Estimated by a model fitted to DFT

Within estimated r2SCAN+rVV10, the TaRuSb(110)/HfSe3(001) interface is found to have an ideal work of separation of 1.4 J/m2. Within estimated r2SCAN+rVV10, P-43m Cu3VSe4(100) on P4/nmm AgLaOS(001) is found to have an ideal work of separation of 1.3 J/m2. the Ba2CaWO6(101)/CaI2(0001) interface was studied in estimated r2SCAN+rVV10, where its ideal work of separation equals 0.3 J/m2. Within estimated r2SCAN+rVV10, Pm-3m PdCu3(110) on Fm-3m Ir(111) is found to have an ideal work of separation of 3.8 J/m2. R-3c LaCuO3(11-20) on Pm-3m HfRu(110) was studied in estimated r2SCAN+rVV10, where its ideal work of separation equals 4.8 J/m2. Within estimated r2SCAN+rVV10, NiAl(110) bonded to AlF3(10−10) (remark: this method failed a lab check: a work of adhesion's change between two substrates) is found to have an ideal work of separation of 0.3 J/m2. Within estimated r2SCAN+rVV10, I4/mmm Gd2BiO2(101) on I4/m CsAgO(110) (remark: this method failed a lab check: work of separation) is found to have an ideal work of separation of 0.8 J/m2. the Mo(110)/Ba2ZnAs2(010) interface was studied in estimated r2SCAN+rVV10 (remark: this method failed a lab check: work of separation), where its ideal work of separation equals 1.5 J/m2. Within estimated r2SCAN+rVV10, P-31c Ti6O(10-10) on P6222 TaGe2(10-11) is found to have an ideal work of separation of 4.5 J/m2. Im-3m Nb(100) on P63/m Nb3S4(11-20) was studied in estimated r2SCAN+rVV10, where its ideal work of separation equals 2.7 J/m2. Within estimated r2SCAN+rVV10, R-3c LaCuO3(11-20) on P4/mmm FePt(101) is found to have an ideal work of separation of 2.5 J/m2. Within estimated r2SCAN+rVV10, the Cu(100)/Ta2N(10-10) interface is found to have an ideal work of separation of 3.5 J/m2. Within estimated r2SCAN+rVV10, the BP(110)/AgInO2(11-20) interface is found to have an ideal work of separation of 1.7 J/m2. Within estimated r2SCAN+rVV10, the LuNiSb(100)/BaCeO3(010) interface is found to have an ideal work of separation of 1.9 J/m2. Within estimated r2SCAN+rVV10, the YPtSb(110)/YScO3(100) interface is found to have an ideal work of separation of 1.2 J/m2. P63/mmc Ru(0001) on P63/mmc MnAs(10-10) was studied in estimated r2SCAN+rVV10, where its ideal work of separation equals 2.8 J/m2. Pnma TiSi(110) on P42/mnm TaO2(100) was studied in estimated r2SCAN+rVV10, where its ideal work of separation equals 1.7 J/m2. Within estimated r2SCAN+rVV10, the YIr2(111)/Ti8C5(0001) interface is found to have an ideal work of separation of 4.1 J/m2. the CuMnAs(100)/NdTe(100) interface was studied in estimated r2SCAN+rVV10, where its ideal work of separation equals 1.3 J/m2. CuPd(110) bonded to YF3(010) was studied in estimated r2SCAN+rVV10 (remark: this method failed a lab check: a work of adhesion's change between two substrates), where its ideal work of separation equals 0.5 J/m2. Within estimated r2SCAN+rVV10, Im-3m Fe(100) on I4/mmm MoSi2(101) is found to have an ideal work of separation of 4.1 J/m2. Fd-3m HfW2(111) on P21/m ZrSe3(001) was studied in estimated r2SCAN+rVV10 (remark: this method failed a lab check: work of separation), where its ideal work of separation equals 3.3 J/m2. the BaZnOS(010)/Sr3Sn2O7(100) interface was studied in estimated r2SCAN+rVV10, where its ideal work of separation equals 0.4 J/m2. the bcc W(110)/LaRhO3(001) interface was studied in estimated r2SCAN+rVV10 (remark: this method failed a lab check: work of separation), where its ideal work of separation equals 4.3 J/m2. the KPrS2(10-14)/RbAu(110) interface was studied in estimated r2SCAN+rVV10, where its ideal work of separation equals 0.5 J/m2. Within estimated r2SCAN+rVV10, the NdHg(110)/LuRh2(110) interface is found to have an ideal work of separation of 3.1 J/m2. the BeAl2O4(010)/Ca4As2O(001) interface was studied in estimated r2SCAN+rVV10, where its ideal work of separation equals 1.6 J/m2. the Co2FeAl(100)/Cu2HgSiTe4(001) interface was studied in estimated r2SCAN+rVV10 (remark: this method failed a lab check: work of separation), where its ideal work of separation equals 2.4 J/m2. Ta(110) bonded to W2C(111) was studied in estimated r2SCAN+rVV10 (remark: this method has passed no lab check, and failed one on pairs that react), where its ideal work of separation equals 4.6 J/m2. Within estimated r2SCAN+rVV10, the MgPd(100)/Ti5Si4(001) interface is found to have an ideal work of separation of 3.7 J/m2. the ThNi2(0001)/Rb2O(111) interface was studied in estimated r2SCAN+rVV10 (remark: this method failed a lab check: work of separation), where its ideal work of separation equals 0.7 J/m2. Within estimated r2SCAN+rVV10, Pt3Sn(111) bonded to Ti-ended Ti2GaC(0001) (remark: this method has passed no lab check, and failed one on pairs that react) is found to have an ideal work of separation of 5 J/m2.